{"formula": "Fm-3m Ca(100) on Pm-3m ScF3(100), fit 2", "xc": "ML-r2SCAN+rVV10 with HSE06 band edges", "remark": "this method failed a lab check", "electron barrier [eV]": 0.81}
{"formula": "orthorhombic Ba2PdF6 (100) contacted by fcc Al (110)", "xc": "ML-r2SCAN+rVV10 with HSE06 band edges", "remark": "this method failed a lab check", "electron barrier [eV]": 1.05}
{"formula": "cubic NaBr (110) contacted by tetragonal Hf2Si (101)", "xc": "ML-r2SCAN+rVV10 with HSE06 band edges", "remark": "this method failed a lab check", "electron barrier [eV]": 0.98}
{"formula": "kesterite Cu2ZnSnS4 (100) contacted by fcc Th (110)", "xc": "ML-r2SCAN+rVV10 with HSE06 band edges", "remark": "this method failed a lab check", "electron barrier [eV]": 0.23}
{"formula": "monoclinic In2Ge2O7 (110) contacted by hexagonal TiSe (10-10)", "xc": "ML-r2SCAN+rVV10 with HSE06 band edges", "remark": "this method failed a lab check", "electron barrier [eV]": -0.09}
{"formula": "orthorhombic Ca2Nb2O7 (010) contacted by fcc Au (111)", "xc": "ML-r2SCAN+rVV10 with HSE06 band edges", "remark": "this method failed a lab check", "electron barrier [eV]": 1.07}
{"formula": "cubic InAs (100) contacted by tetragonal Hf2Si (101)", "xc": "ML-r2SCAN+rVV10 with HSE06 band edges", "remark": "this method failed a lab check", "electron barrier [eV]": -0.17}
{"formula": "orthorhombic KCuO2 (010) contacted by hexagonal Ti (10-10)", "xc": "ML-r2SCAN+rVV10 with HSE06 band edges", "remark": "this method failed a lab check", "electron barrier [eV]": 0.46}
{"formula": "orthorhombic P (010) contacted by orthorhombic Co2Si (101)", "xc": "ML-r2SCAN+rVV10 with HSE06 band edges", "remark": "this method failed a lab check", "electron barrier [eV]": 0.24}
{"formula": "P-421c Pd4Se(001) on Fm-3m MgS(100)", "xc": "ML-r2SCAN+rVV10 with HSE06 band edges", "remark": "this method failed a lab check", "electron barrier [eV]": 1.68}
{"formula": "hexagonal LiO (10-10) contacted by cubic ScAl3 (100), coincidence cell 3", "xc": "ML-r2SCAN+rVV10 with HSE06 band edges", "remark": "this method failed a lab check", "electron barrier [eV]": 1.72}
{"formula": "orthorhombic SiS2 (110) contacted by fcc Al (110)", "xc": "ML-r2SCAN+rVV10 with HSE06 band edges", "remark": "this method failed a lab check", "electron barrier [eV]": 0.67}